film of TiIr3 on BP(110) by ML-r²SCAN → interface energy 1.44 J m-2
InP–Al0.6875Ga0.3125P heterointerface on a (110) In0.375Ga0.625P substrate by ML-HSE06+SOC (remark: this method failed a lab check) → band offset CBM(Al0.6875Ga0.3125P) − CBM(InP) 0.25 eV